{"compound": "orthorhombic BaHf2O5", "space_group": "Pbam, orthorhombic", "system": "calculated at 300 K", "method": "ML-r2SCAN", "phonon thermal conductivity [W m-1 K-1]": 4.8}
{"compound": "monoclinic Si11ZnGe4Te16", "space_group": "Cm, monoclinic", "method": "ML-HSEsol", "magnetic moment per atom [μB/atom]": 0.000}
{"compound": "tetragonal SrScZn", "space_group": "P4/nmm, tetragonal", "method": "ML-r2SCAN", "luminous transmittance of a 10 nm thick film [%]": 38.1}
{"compound": "tetragonal Te4Mn3RuSi4", "space_group": "P-4m2, tetragonal", "method": "ML-r2SCAN", "Poisson's ratio (μ)": 0.219}